| Formula | Space group | Functional | Im ε_inter at ħω = 1 eV |
|---|---|---|---|
| BCo4Fe4 | I4/mmm | ML-r2SCAN | 35 |
| Co4Ir5 | Immm | ML-r2SCAN | 77 |
| Pd6Ga2Al3 | R-3m | ML-r2SCAN | 22 |
| BaSr7Ge12Au4 | R-3m | ML-r2SCAN | 14 |